Q: What does ML-r2SCAN+U give for Sr2VMoO6 (space group No. 42)?
A: The heat of formation is -2.8 eV/atom.

Task: estimate the ML-r2SCAN, quasi-harmonic to first order result for Nb2C (space group No. 164).
Answer: mean linear thermal expansion coefficient at 300 K from r2SCAN 5 ×10⁻⁶ K⁻¹

Q: What does ML-HSE06 + spin-orbit coupling give for GaP/AlSb, (001) orientation, at the in-plane lattice constant of InP (remark: this method failed a lab check)?
A: The band offset VBM(GaP) − VBM(AlSb) is -0.5 eV.

Q: What does ML-r²SCAN give for amorphous SiO2/HfO2 with an oxide layer of Tl, at 10.9×10¹⁴ cations/cm² (remark: a learned potential made the glass; this method failed a lab check; the HfO2 is largely crystalline)?
A: The ΔVt is -1.16 V.

Task: estimate the ML-r2SCAN+rVV10 result for BL Mg3Ge2O5(OH)4 (SG #185) (remark: this method failed a lab check).
Answer: work of separation 0.35 J m-2

Q: What does ML-HSE give for ScZn3As3 (space group No. 194)?
A: The estimated E_gap is 0.6 eV.

Q: What does ML-r2SCAN+rVV10 give for a-Al2O3–SiO2–Y2O3 (46.9 mol% Al2O3, 46.2 mol% SiO2, 6.9 mol% Y2O3) (remark: a learned potential made the glass)?
A: The density is 3.1 g/cm3.

Task: estimate the ML-r²SCAN result for the (111) face of MgAlO3 (space group No. 2).
Answer: γ_surf 1.3 J m-2

Task: estimate the ML-r2SCAN+rVV10 result for a Pb(001) coating on LiTaO3(11−20) (remark: this method failed a lab check).
Answer: work of separation 0.4 J m-2

Task: estimate the ML-r²SCAN result for Mn in dilute solid solution in bct In.
Answer: solution energy E_sol (elemental solute reference) 0.4 eV

Q: What does ML-r2SCAN+rVV10 give for monolayer BiOI on RuO2(110)?
A: The unrelaxed W_sep is 0.4 J m-2.

Task: estimate the ML-r2SCAN with HSE06 band edges result for diamond(001) covered by TiTe (remark: this method failed a lab check).
Answer: electron barrier height 3.8 eV